Estimates, from a fitted model

# ML-estimated volume per atom [Å³]
SrNd₂Lu₂O₇: 14.62
Er₂AlSn₂: 23.9
H₃C₆Br₃NClO [#14]: 16.18
Se2InCl: 27.0
Li₂₁N₁₁: 9.35
Ba₀.₀₈In₀.₉₂Br₃: 31.8
LiSc(GeO₃)₂ [#15]: 11.82
Li₀.₉₇K₀.₀₃VIn₀.₀₀₂₄O₃: 12.05
Tm₃Co₂₉Ge₄B₁₀: 10.73
BaSiP₂S₈: 24.2
TaNa3S4: 22.9
ReFeBrO₄ [#31]: 17.32
Ba₂SrVO₆: 16.79
Gd₄SiI₆: 35.6
La2B5Os3: 14.04
MgAlAg₂: 16.97